Estimated by a model fitted to DFT

With ML-r2SCAN+rVV10, we obtain for Pd(100) on BiTaO4(010) (remark: this method failed a lab check: work of separation) a work of separation of 0.82 J m⁻².

Calculations on YZn(100) on NaCl(100) with ML-r2SCAN+rVV10 (remark: this method failed a lab check: work of separation) yield a work of separation of 0.4 J m⁻².

With ML-r2SCAN+rVV10, we obtain for Cr3Si(110) on Ni3P(110) a work of separation of 4.64 J m⁻².

With ML-r2SCAN+rVV10, we obtain for Zr5Te6(10-10) on PtTe2(0001) a work of separation of 0.41 J m⁻².